crystal  symmetry  theory  ε″ (interband, 2 eV)
Y<sub>2</sub>CuIn  Amm2, No. 38  ML-DFT (r2SCAN)  11.9
CaRh<sub>2</sub>Cu<sub>2</sub>  P4/mbm, No. 127  ML-DFT (r2SCAN)  21.8
Ca<sub>9</sub>Si<sub>3</sub>N<sub>2</sub>  P-3m1, No. 164  ML-DFT (r2SCAN)  7.1
Mg<sub>5</sub>Zn<sub>6</sub>  Immm, No. 71  ML-DFT (r2SCAN)  22.6
La4YTe5  I4/m  ML-r2SCAN+rVV10  3.06
CrPtAl<sub>2</sub>  Fm-3m, No. 225  ML-DFT (r2SCAN)  10.2
V<sub>2</sub>AlSb  P6<sub>3</sub>/mmc, No. 194  ML-DFT (r2SCAN)  18.6
Nd<sub>2</sub>Mg<sub>21</sub>Sc<sub>6</sub>Hg<sub>4</sub>  R3m, No. 160  ML-DFT (r2SCAN)  16.8